Estimates for ideal, clean interfaces

We ran ML-estimated r²SCAN+rVV10 on Ir(111) on a HfGeO4(001) (scheelite structure) substrate (remark: this method failed a lab check: a work of adhesion's change between two substrates) and found that its ideal work of separation is 1.1 J m⁻². When tetragonal V3B2(100) on half-Heusler TaRuSb(110) is calculated with ML-estimated r²SCAN+rVV10 (remark: this method failed a lab check: work of separation), the ideal work of separation is 3.9 J m⁻². We ran ML-estimated r²SCAN+rVV10 on orthorhombic AlGaN2(100) [wurtzite (11-20)] on orthorhombic Bi2TeO5(100) and found that its ideal work of separation is 1.1 J m⁻². When orthorhombic MoP2(010) on cubic NbO(100) is calculated with ML-estimated r²SCAN+rVV10, the ideal work of separation is 2.5 J m⁻². When Pt(001) on Mo-ended MoB2(0001) (rhombohedral MoB2 structure) is calculated with ML-estimated r²SCAN+rVV10 (remark: this method has passed no lab check, and failed one on pairs that react), the ideal work of separation is 5.9 J m⁻². When hexagonal CaIn2P2(0001) on orthorhombic Ag2BaSnS4(010) is calculated with ML-estimated r²SCAN+rVV10, the ideal work of separation is 1.2 J m⁻². When Fm-3m Cu(110) on P-3m1 PdTe2(0001) is calculated with ML-estimated r²SCAN+rVV10, the ideal work of separation is 1.9 J m⁻². We ran ML-estimated r²SCAN+rVV10 on cubic Sc3InN(100) on fcc Pt(100) and found that its ideal work of separation is 5.1 J m⁻². When cubic CaS(100) on antifluorite Na2O(111) is calculated with ML-estimated r²SCAN+rVV10, the ideal work of separation is 0.4 J m⁻². We ran ML-estimated r²SCAN+rVV10 on β′-TaRu(101) on orthorhombic Ag3Sn(001) and found that its ideal work of separation is 3 J m⁻². When perovskite GdGaO3(100) on rhombohedral InF3(10-14) is calculated with ML-estimated r²SCAN+rVV10, the ideal work of separation is 2.8 J m⁻². We ran ML-estimated r²SCAN+rVV10 on Fd-3m Fe3O4(111) on P-62m TaN(10-10) and found that its ideal work of separation is 4.3 J m⁻². We ran ML-estimated r²SCAN+rVV10 on antifluorite Na2O(110) on orthorhombic ZrGeTe4(010) and found that its ideal work of separation is 0.6 J m⁻². We ran ML-estimated r²SCAN+rVV10 on Y(0001) on PbWO4(101) (scheelite structure) (remark: this method failed a lab check: a work of adhesion's change between two substrates) and found that its ideal work of separation is 2.1 J m⁻². When monoclinic Co2Al9(101) on cubic GeTe(110) is calculated with ML-estimated r²SCAN+rVV10 (remark: this method failed a lab check: work of separation), the ideal work of separation is 1.7 J m⁻². When 1:2 ordered perovskite Ba3MgNb2O9(10-12) on monoclinic Ga2O3(100) is calculated with ML-estimated r²SCAN+rVV10, the ideal work of separation is 1 J m⁻². We ran ML-estimated r²SCAN+rVV10 on orthorhombic Sc2Te3(001) on cubic RbF(100) and found that its ideal work of separation is 0.6 J m⁻². We ran ML-estimated r²SCAN+rVV10 on monoclinic InNbO4(010) on cubic Rb2PtCl6(100) and found that its ideal work of separation is 0.3 J m⁻². We ran ML-estimated r²SCAN+rVV10 on L10 MnPt(001) on zinc-blende BeTe(100) (remark: this method failed a lab check: work of separation) and found that its ideal work of separation is 1.9 J m⁻². When monoclinic Cu2SiS3(010) on X1-La2SiO5(10-1) is calculated with ML-estimated r²SCAN+rVV10, the ideal work of separation is 1.2 J m⁻². When hexagonal Pt2Ge(11-21) on tetragonal Sn(100) is calculated with ML-estimated r²SCAN+rVV10, the ideal work of separation is 1.9 J m⁻². When half-Heusler LiAlSi(110) on tetragonal Cu2ZnSiTe4(110) is calculated with ML-estimated r²SCAN+rVV10, the ideal work of separation is 0.9 J m⁻². When rhombohedral LaCuO3(01-12) on perovskite CaSnO3(001) is calculated with ML-estimated r²SCAN+rVV10 (remark: this method failed a lab check: work of separation), the ideal work of separation is 1.9 J m⁻². When hexagonal Mn5Ge3(10-10) on tetragonal AgInSe2(110) is calculated with ML-estimated r²SCAN+rVV10 (remark: this method failed a lab check: work of separation), the ideal work of separation is 1.1 J m⁻². We ran ML-estimated r²SCAN+rVV10 on orthorhombic PdGe(101) on orthorhombic BaH2(001) (remark: this method failed a lab check: work of separation) and found that its ideal work of separation is 1.1 J m⁻². When Fd-3m YPt2(110) on P4/mmm NbRu(101) is calculated with ML-estimated r²SCAN+rVV10, the ideal work of separation is 3.6 J m⁻². We ran ML-estimated r²SCAN+rVV10 on Pm-3m CoGa(111) on Pnma ZrGe(010) and found that its ideal work of separation is 3.7 J m⁻². We ran ML-estimated r²SCAN+rVV10 on hexagonal NbN(10-10) on orthorhombic PtGe2(010) and found that its ideal work of separation is 1.8 J m⁻². When trigonal Ti2O(10-10) on cubic ZrRu(110) is calculated with ML-estimated r²SCAN+rVV10, the ideal work of separation is 4.2 J m⁻². When P-6m2 WC(11-20) on Pnnm RuP2(001) is calculated with ML-estimated r²SCAN+rVV10 (remark: this method failed a lab check: work of separation), the ideal work of separation is 4.4 J m⁻². When fluorite-type DyH2(110) on orthorhombic Sr2SnS4(010) is calculated with ML-estimated r²SCAN+rVV10 (remark: this method failed a lab check: work of separation), the ideal work of separation is 0.9 J m⁻². When R-3m RbNdO2(0001) on R-3m Sb2Te3(0001) is calculated with ML-estimated r²SCAN+rVV10, the ideal work of separation is 0.4 J m⁻².